Surrogate-model predictions (not simulated directly):

ML-GW (G₀W₀@r2SCAN) run on Ag6 Hf1 O9 Pb2 (space group R3c) finished: predicted band gap = 0.89 eV
ML-DFT-HSE06 run on Br4 Tc1 Tl2 (space group P2₁/m) finished: predicted band gap = 2.21 eV